| compound | symmetry | case | functional | remark | result |
|---|---|---|---|---|---|
| CaB2Se6 | Cmce | - | ML-r²SCAN+rVV10 | - | CBM effective mass 1.11 m_e |
| monoclinic AlO64Sc31 | Cm, monoclinic | - | ML-DFT (r2SCAN) | - | lattice contribution to the thermal conductivity at 300 K (directional average, single isotope per element, r2SCAN + BTE) 8.3 W/(m K) |
| triclinic GeMo2PdPtS9Zn | P1, triclinic | - | ML-r²SCAN+rVV10 | - | estimated electronic band gap 0.48 eV |
| tetragonal As4Ge2MgZn | I-4, tetragonal | Si substituting for As (Si_As) | ML-hybrid DFT (HSE06) | further charges may be stable | trap level E_t − E_v (-/0) 0.23 eV |
| tetragonal As2BeSi3 | I-4, tetragonal | - | ML-DFT (r2SCAN) | - | static k value 11.6 |
| Li18Cd11Sn9AsHS39 | P1 | - | ML-DFT (r2SCAN) | - | estimated electronic band gap 2.06 eV |
| rhombohedral AgCr12MgScSn | R-3, rhombohedral | - | ML-DFT (r2SCAN) | - | ΔH_f 0.14 eV/atom |
| amorphous As58Si6Te36 | - | - | ML-r²SCAN+rVV10 | a learned potential made the glass | mass density (ρ) 5.04 g/cm3 |
| amorphous Bi54Ta46 oxide | - | - | ML-DFT (r2SCAN) | a learned potential made the glass | static dielectric constant 26.0 |
| Zr solute in Ti at 450 K | - | - | ML-DFT (r2SCAN) | - | intergranular segregation free energy -0.17 eV |
| Ag(001) on LaOCl(001) (matlockite structure) | - | - | ML-r²SCAN+rVV10 with HSE06 band edges | - | n-SBH 1.44 eV |
| trigonal AgF6Sb | P-31c, trigonal | Cl substituting for F (Cl_F) | an ML model of the study of a defect (r²SCAN+rVV10, against HSE06's band edges) | further charges may be stable | ΔE_f of the defect at midgap under optimal growth conditions for its formation 0.51 eV |
| W29Al26B33N12 glass | - | - | ML-DFT (r2SCAN) | a learned potential made the glass | mass density (ρ) 9.10 g/cm3 |
| cubic SSe7Zn8 | F-43m, cubic | Al substituting for Zn (Al_Zn) | ML-hybrid DFT (HSE06) | further charges may be stable | trap level E_t − E_v (0/+) 2.45 eV |
| largely disordered NiPb on amorphous HfSiO4 with 7 O/nm² between them | - | - | ML-DFT (r2SCAN) | a learned potential made the glass | work of adhesion W_ad for rigid separation 1.32 J/m^2 |
| rhombohedral Ir3MnV4(01-18) surface | R-3m, rhombohedral | - | ML-DFT (r2SCAN) | - | vacuum work function 4.63 eV |
| Pd(001)–Ta-terminated ε-TaN-structured TaN(0001) interface | - | - | ML-r²SCAN+rVV10 | this method failed a lab check | work of separation 5.92 J/m^2 |
| Al25Sb25Se50 glass (at.%) | - | - | ML-r²SCAN+rVV10 | a learned potential made the glass | formation energy per atom -0.58 eV/atom |
| tetragonal AgMnZn2 | P4/mmm, tetragonal | - | ML-DFT (r2SCAN) | - | bulk elastic modulus 98 GPa |
| tetragonal CNTiW(110) surface | P-42m, tetragonal | - | ML-DFT (r2SCAN) | - | surface formation energy 1.42 J/m^2 |
| a-AlO/4H-SiC gate stack | - | - | ML-r²SCAN with hybrid band edges | a learned potential made the glass; this method failed a lab check | conduction-edge offset (insulator relative to the semiconductor) 0.72 eV |
| triclinic CrGd2O6Zn | P-1, triclinic | - | ML-r²SCAN+U | - | effective mass of holes 4.9 m_e |
| monoclinic Ca2O6SnTl2 | C2/m, monoclinic | - | ML-DFT (r2SCAN) | - | effective mass of holes 1.01 m_e |
| orthorhombic Li4Se4Sn | Pnma, orthorhombic | - | ML-HSEsol | - | estimated electronic band gap 2.63 eV |
| Ba(110) on N-ended TaN(10−12) (tungsten carbide structure) | - | - | ML-r²SCAN+rVV10 | this method failed a lab check | work of separation 2.00 J/m^2 |
| triclinic Al2InO6Ti | P1, triclinic | - | ML-r²SCAN+U | - | G-modulus 97 GPa |
| rhombohedral BaC2Ga2 | R-3m, rhombohedral | - | ML-r²SCAN+rVV10 | - | G-modulus 71 GPa |
| triclinic S3Sb16Se21 | P-1, triclinic | - | ML-r²SCAN+rVV10 | - | effective mass of holes 1.29 m_e |
| hexagonal Mg2Zn(10-12) surface | P63/mmc, hexagonal | - | ML-DFT (r2SCAN) | - | vacuum work function 3.75 eV |
| KLuMo2O8 | P-3m1 | (0001) surface | ML-r²SCAN+rVV10 | - | ionization energy 7.12 eV |
| ScP on 6H-SiC(000-1) | - | - | ML-r²SCAN with HSE06 band edges | this method failed a lab check | n-SBH 1.83 eV |
| orthorhombic Ni2RhZn3 | Cmmm, orthorhombic | - | ML-DFT (r2SCAN) | - | ΔH_f -0.33 eV/atom |